Formula, Space group, Method, Resistivity–mean free path product (ρλ) [×10⁻¹⁶ Ω m²]
Ni2Fe6Cr2Zn5Sr, Immm, ML-DFT-r2SCAN, 21.1
Bi2Sn8Hf, Immm, ML-DFT-r2SCAN, 19.0
Y4Sr2Tm, R-3m, ML-DFT-r2SCAN, 43.2
Pd2Ag2NbCa5, I-4, ML-DFT-r2SCAN, 32.3